Surrogate-model predictions

At the surrogate hybrid DFT (HSE06) level, the $\mathrm{Co_{i}}$–$\mathrm{Mn_{i}}$ pair in monoclinic HfO$_{2}$ (remark: shallow levels aren't counted) shows a transition level above valence band (-1/-2) of 5.2 eV.

At the ML-DFT (r2SCAN) level, the Mn–vacancy pair moving on the Si sublattice in SiC (P6$_{3}$mc) (4H, charge state +2) shows a migration barrier of 5.38 eV.

According to estimated hybrid DFT (HSE06), interstitial Cu next to interstitial K in alpha-Al2O3 (R-3c) has a binding energy (positive if they attract) (Cu_i(-1) + K_i(+1) → Cu_i–K_i(0)) of 1.28 eV.

According to surrogate hybrid DFT (HSE06), the $\mathrm{Mo_{Si}}$–$\mathrm{Cu_{i}}$ pair in Si (remark: shallow levels aren't counted) has a transition level above valence band (+3/+2) of 0.03 eV.